According to ML-r²SCAN, TaRhP in Pnma has a mean sound speed of 2.90 km/s.
According to ML-r²SCAN, Pd2VMg in No. 123 has a mean sound speed of 3.04 km/s.